These calculated values have been blurred a little, so none is exact

TiO2, Br_i in charge state +1, rutile; approximate r2SCAN; migration barrier (in all three dimensions) 0.83 eV
ZnO (P63mc), F on the O site paired with a O vacancy with charge +1, wurtzite; approximate r2SCAN; migration barrier (within the (0 0 1) plane) 2.07 eV
θ-Al2O3, S(O) diffusing via V(O) in charge state 0; approximate HSE06 (remark: At the highest saddle the closed shell isn't the lowest electronic state); energy barrier for diffusion (excluding formation) (along [0 1 0]) 4.2 eV